Estimates, from a fitted model

Columns: ML-estimated thermal conductivity λ [W/m·K]; ML-estimated highest phonon frequency [THz]; ML-estimated T_m [K]
Be(InTe₂)₂ = 2.10 12.8 1088
aluminum(II) oxide = 22.5 21.3 1923
monoclinic Sr₆SeS₅ (C2/m) = 5.2 6.84 2334
Rb₃LiV₄H₂O₁₃ = 1.30 49.3 792
Sn₂GeAs₃ = 19.7 5.09 774
As₂PtO₇ = 12.6 26.2 1152
Sr₃Al₂P₆H₆O₁₈ = 1.93 58.0 1004
EuNi₃S₄ = 2.84 11.2 1414